These calculated values have been blurred a little, so none is exact

zircon-type ZrSiO4, diffusion of interstitial Ag, +1 charge state; approximate r2SCAN; migration barrier height along [0 0 1]: 0.09 eV
α-quartz silicon dioxide, diffusion of interstitial N, -3 charge state; approximate r2SCAN (remark: r2SCAN's barrier changed by +0.39 eV from the smaller supercell to the larger, so it may not be converged in the cell's size; In r2SCAN another form that isn't compact lies up to 0.2 eV below the one that the barrier counts from; The lowest form's or the saddle's largest moves, in the smaller cell and then in HSE06, add up to over 0.8 Å, so HSE06's value is less sure); migration energy (Em) for three-dimensional transport: 1.85 eV
θ-aluminium oxide, diffusion of interstitial Pd, +2 charge state; approximate r2SCAN; migration barrier height along [0 1 0]: 0.99 eV
ZnO (zinc(II) oxide), diffusion of the Cu(Zn)-V(Zn) complex, -2 charge state, unpaired electrons: 1; approximate HSE06; migration energy in the (0 0 1) plane: 1.58 eV
InP (indium(III) phosphide), diffusion of interstitial Ni, +1 charge state, unpaired electrons: 1; approximate r2SCAN; migration energy (Em) for three-dimensional transport: 0.7 eV
rhombohedral lanthanum aluminum oxide, diffusion of interstitial Na, +1 charge state; approximate HSE06; migration energy (Em) for three-dimensional transport: 1.19 eV
GaN (space group P63mc), Si migration by the interstitial mechanism, wurtzite, charge +4; approximate HSE06 (remark: In r2SCAN another form that isn't compact lies up to 0.1 eV below the one that the barrier counts from); migration energy in the (0 0 1) plane: 1.86 eV
AlN (aluminum nitride), diffusion of the Sc(Al)-V(Al) complex, -3 charge state; approximate r2SCAN; migration energy in the (0 0 1) plane: 2.77 eV